Estimates from a network trained on simulations (not simulated directly)

## Ag3In2(VO4)3 [C2/c], (100) surface, from the bulk band edges
ML-hybrid DFT (HSE06) results
E_vac − E_CBM: 3.97 eV

## BaZn3Pt4O12(100) slab [I4mm], from the bulk band edges
ML-hybrid DFT (HSE06) results
E_vac − E_CBM: 3.56 eV

## calcium tin oxide(101) slab [I4/mcm], from the bulk band edges
ML-hybrid DFT (HSE06) results
E_vac − E_CBM: 2.80 eV

## Hg2XeF6(041) slab [Cmce], from the bulk band edges
ML-hybrid DFT (HSE06) results
E_vac − E_CBM: 5.66 eV

## Al2Si3Ge2Te5Au3(001) slab [C2/c], from the bulk band edges
ML-r²SCAN+rVV10 results
E_vac − E_CBM: 4.37 eV

## Ca3Sn2As4 [P21/c], (010) surface, from the bulk band edges
ML-DFT (r2SCAN) results
E_vac − E_CBM: 3.44 eV

## Mg16TeS15(110) slab [I-43m], from the bulk band edges
ML-DFT (r2SCAN) results
E_vac − E_CBM: 2.90 eV

## BaY2MgO5(001) slab [Immm], from the bulk band edges
ML-hybrid DFT (HSE06) results
E_vac − E_CBM: 0.10 eV